Predictions of a model fitted to DFT for known or invented materials

ML-r2SCAN+U run on Ga₂Cr₂Sr₂P₃NO₁₇ (No. 10) finished: estimated band gap = 1.7 eV
ML-r2SCAN+rVV10 run on ZrOCl₂ (No. 5) finished: estimated band gap = 3.8 eV
ML-r2SCAN+U run on LaMoP₂O₈ (No. 5) finished: estimated band gap = 3.9 eV
ML-r2SCAN+rVV10 run on Cs2SbH (Pnma) finished: estimated band gap = 1.4 eV